Machine-learning estimates, not calculations

formula  method  remark  work of separation [J/m^2]
AlB2-type YSi2(10-11) on top of SrF2(111)  surrogate r²SCAN+rVV10  this method failed a lab check: work of separation  0.51
Pm-3m BaNbO3(110) on R-3m Sr2NI(10-14)  surrogate r²SCAN+rVV10  this method failed a lab check: work of separation  0.68